ML estimates for real and hypothetical materials (not calculations)

## tetragonal ZnF2(100) on an orthorhombic AlTaO4(010) substrate
ML-r2SCAN+rVV10 results
remark: this method failed a lab check
separation work: 1.16 J m-2

## monolayer BiOCl on Bi(01-12)
ML-r2SCAN+rVV10 results
Wad (unrelaxed): 0.24 J m-2

## SnBi2Se4 homobilayer
ML-r2SCAN+rVV10 results
remark: this method failed a lab check
interfacial work of separation: 0.297 J m-2

## MnCaSr2O4 [Pmc21]
ML-r2SCAN+U results
estimated Eg: 2.34 eV

## a-Al2O3 with an AuCr overlayer
ML-DFT-r2SCAN results
remark: a learned potential made the glass; this method failed a lab check
effective gate work function φm,eff: 4.53 eV

## HgCdTe (Hg content 50%)–Hg0.1875Cd0.8125Se0.1875Te0.8125 heterointerface on a (110) CdTe substrate
ML-HSE06 + spin-orbit coupling results
remark: this method failed a lab check
Ec(Hg0.1875Cd0.8125Se0.1875Te0.8125) - Ec(Hg0.5Cd0.5Te): 0.13 eV

## SiTeS [Cc], (010) surface plane
ML-r2SCAN+rVV10 results
ionization potential (IP): 5.61 eV

## CuInTeS [I212121], (102) surface
ML-r2SCAN+rVV10 results
specific surface energy: 0.50 J m-2

## amorphous S64Si21Ge15
an ML model of a learned potential results
specific mass: 2.00 g/cm3

## amorphous Si0.53Ti0.47O1.15N0.57
ML-DFT-r2SCAN results
remark: a learned potential made the glass
energy of formation: -2.26 eV per atom

## InScTe3 [Cmc21], N substituting for Te
ML-DFT-HSE06 results
remark: further charges may be stable
charge-state transition level (-1/0) referenced to the VBM: 0.03 eV

## monolayer GeSe on As(01-12)
ML-r2SCAN+rVV10 with HSE06 band edges results
remark: this method failed a lab check
Ec − EF at the interface: 1.17 eV

## NdBi2O4Cl [P4/mmm]
ML-DFT-HSE06 results
ε∞: 4.93

## Co2Ga6Zr3Ge11 [F-43m]
ML-DFT-r2SCAN results
ρ(300 K): 106 μΩ-cm

## Zr57Ta25Fe18 glass
ML-DFT-r2SCAN results
remark: a learned potential made the glass
gravimetric density: 9.02 g/cm3

## chalcopyrite AgAlTe2(110)/tetragonal InGaSb2(100) [zincblende (110)] heterojunction
ML-r2SCAN+rVV10 with HSE06 band edges results
Ev(AgAlTe2) - Ev(InGaSb2): -0.84 eV

## Ni2TaSe3 [P21/m], (001) surface plane
ML-DFT-PBEsol results
workfunction: 5.21 eV

## HfCa2O4 [Pbam], vanadium substituting for Hf
an ML model of the study of a defect (r2SCAN, against HSE06's band edges) results
remark: further charges may be stable
ΔHf of the defect at EF = E_VBM + Eg/2 in its most favorable growth limit: 0.83 eV

## ReP2O7 [P-1], at T = 300 K
ML-DFT-r2SCAN results
isotope-pure lattice thermal conductivity (LTC): 5.0 W m-1 K-1

## Zr5CuIrRh2 [Cm]
ML-DFT-r2SCAN results
estimated Eg: 0.00 eV

## HfGa2/diamond(110) stack
ML-DFT-r2SCAN results
interfacial energy: 3.56 J m-2

## Sr2GeTe2S2 [Cm], at 300 K
ML-r2SCAN+rVV10 results
isotope-pure lattice thermal conductivity (LTC): 0.81 W m-1 K-1

## Ta2RuOsSb2 [P-4m2]
ML-DFT-HSE06 results
estimated Eg: 1.18 eV

## TaInSr2O6 [Pbca]
ML-DFT-HSE06 results
estimated Eg: 5.78 eV